Estimates for ideal, clean interfaces

ML-estimated r2SCAN+rVV10 run on P6_222 chromium disilicide (10-10) deposited on Fm-3m calcium sulfide (100) finished: work of separation = 1.03 J/m²
ML-estimated r2SCAN+rVV10 run on P4_2/mnm zinc fluoride (100) deposited on Fm-3m germanium telluride (100) finished: work of separation = 0.31 J/m²
ML-estimated r2SCAN+rVV10 run on Im-3m Mo(100) on Im-3m Ta(110) finished: work of separation = 4.86 J/m²
ML-estimated r2SCAN+rVV10 run on I4/mmm Sm2O2Te(102) on Fm-3m AgCl(100) finished: work of separation = 0.88 J/m²
ML-estimated r2SCAN+rVV10 run on Fm-3m TbAs(100) on Fm-3m Rb2Se(110) (remark: this method failed a lab check: work of separation) finished: work of separation = 0.56 J/m²
ML-estimated r2SCAN+rVV10 run on Pnma Ir2Si(100) deposited on P4/mmm manganese aluminum (001) finished: work of separation = 4.72 J/m²
ML-estimated r2SCAN+rVV10 run on I4/mmm TaNi2(001) deposited on R-3m thallium antimony telluride (0001) (remark: this method failed a lab check: work of separation) finished: work of separation = 1.88 J/m²
ML-estimated r2SCAN+rVV10 run on Pmc2_1 AlGaN2(100) [wurtzite (11-20)] deposited on Pnma dicalcium stannide (001) finished: work of separation = 1.49 J/m²
ML-estimated r2SCAN+rVV10 run on Fm-3m lead(111) deposited on R-3m LiRhO2(10-14) (remark: this method failed a lab check: work of separation) finished: work of separation = 1.44 J/m²
ML-estimated r2SCAN+rVV10 run on Fm-3m lead(100) deposited on Fm-3m vanadium dihydride (111) finished: work of separation = 1 J/m²
ML-estimated r2SCAN+rVV10 run on Cmcm tantalum monoboride (010) deposited on R-3m RbLuO2(10-14) (remark: this method failed a lab check: work of separation) finished: work of separation = 1.7 J/m²
ML-estimated r2SCAN+rVV10 run on Fm-3m rubidium iodide (110) deposited on P2/c scandium tantalate (010) finished: work of separation = 0.45 J/m²